Surrogate-model predictions

crystal; space group; case; functional; result
zinc-blende InP; -; first-neighbour pair formed by substitutional Y on the In site and F occupying one P site; estimated HSE06; reaction energy gain for F_P(0) + Y_In(0) → F_P–Y_In(0) 0.78 eV
α-CaF2; -; single Cd atom replacing Ca next to the Hf_Ca substitutional defect; surrogate HSE06; binding energy of the complex formed via Cd_Ca(0) + Hf_Ca(+2) → Cd_Ca–Hf_Ca(+2) 0.28 eV
bixbyite Y2O3; -; nickel replacing an yttrium atom next to an oxygen atom at an interstitial site; ML-estimated HSE06; fixed-charge binding energy (q = -4) -0.81 eV
diamond-cubic Ge; Fd-3m; nearest-neighbor pair of a K atom at an interstitial site and O replacing a Ge atom; ML-predicted HSE06; fixed-charge binding energy (q = -1) 1.48 eV
silicon; -; complex of Be at a site normally held by Si and Ga occupying one Si site at nearest-neighbour separation; ML-predicted HSE06; pair binding energy (Be_Si(-2) + Ga_Si(-1) + h⁺ → Be_Si–Ga_Si(-2)) -0.18 eV
4H-SiC; -; F occupying one C site and the S_C substitutional defect side by side; ML-predicted HSE06; binding energy (attraction positive) for F_C(-1) + S_C(0) → F_C–S_C(-1) 1.66 eV
wurtzite ZnO; -; Sc_Zn-Zn_i pair; estimated HSE06; binding energy (Fermi level at mid-gap) -0.93 eV
wurtzite AlN; -; carbon on the nitrogen site paired with nitrogen substituting for aluminum; surrogate HSE06; binding energy for all-neutral constituents 3.56 eV